Machine-learning estimates, not calculations

4H-SiC, interstitial O atom directly beside Te substituting for C by ML-estimated HSE06 (remark: shallow levels aren't counted) -> ε(+2/0) referenced to the valence band edge 1.4 eV
bixbyite In2O3 (Ia-3), B_In-B_In pair by ML-HSE06 (remark: shallow levels aren't counted) -> thermodynamic charge transition level (+2/+1) from the valence band 0.58 eV
cuprite Cu2O, interstitial Li atom in the first coordination shell of the N-on-O substitution by ML-predicted HSE06 (remark: shallow levels aren't counted) -> transition level for +1/0 relative to the VBM 0.01 eV
monoclinic ZrO2, Nb on the Zr site paired with a Co_i interstitial by ML-HSE06 (remark: shallow levels aren't counted) -> transition level above valence band (+4/+3) 1.11 eV
wurtzite AlN (P63mc), Ga_Al-P_N pair by ML-estimated HSE06 (remark: shallow levels aren't counted) -> transition level above valence band (+3/+2) 0.25 eV
sapphire (Al2O3), V_Al-Cu_i complex by ML-estimated HSE06 (remark: shallow levels aren't counted) -> position of the 0/-1 level above the VBM 1.96 eV
rock-salt MgO, Mn at an interstitial site and one F atom in place of a host O atom on neighbouring sites by ML-predicted HSE06 (remark: shallow levels aren't counted) -> energy of the +3/+2 transition above the valence band top 2.59 eV